Neural-network predictions for known or invented materials (not simulated directly)

When In and S on each other's sites in In2S3 (space group P21/c) (charge: 0) is calculated with ML-r2SCAN+rVV10, the formation energy of a pair of neighbouring anti-site defects is 3.90 eV.